Estimated by a model fitted to DFT

1. SrTl (110) [Pm-3m] on a Tb (0001) [P6₃/mmc] substrate: ML-r²SCAN+rVV10 work of separation 1.62 J/m²